TiSb2 contact to CdS(10-10); ML-r2SCAN with HSE06 band edges (remark: this method failed a lab check); Schottky barrier height for electrons: 0.1 eV
MoRh3 contact to β-Ga2O3(001); ML-r2SCAN with HSE06 band edges (remark: this method failed a lab check); Schottky barrier height for electrons: 0.9 eV
Y3Si5 contact to β-Ga2O3(-201); ML-r2SCAN with HSE06 band edges (remark: this method failed a lab check); Schottky barrier height for electrons: -0.3 eV
YSe contact to 4H-SiC(0001); ML-r2SCAN with HSE06 band edges (remark: this method failed a lab check); Schottky barrier height for electrons: 1.2 eV
La3S4 contact to SiGe(100); ML-r2SCAN with HSE06 band edges (remark: this method failed a lab check); Schottky barrier height for electrons: 0.4 eV
YSn3 contact to GaSb(100); ML-r2SCAN with HSE06 band edges (remark: this method failed a lab check); Schottky barrier height for electrons: 0.1 eV
Pd contact to AlN(0001); ML-r2SCAN with HSE06 band edges (remark: this method failed a lab check); Schottky barrier height for electrons: 3.1 eV
RuSb contact to Si(100), with interfacial B; ML-r2SCAN with HSE06 band edges (remark: this method failed a lab check); Schottky barrier height for electrons: 0.6 eV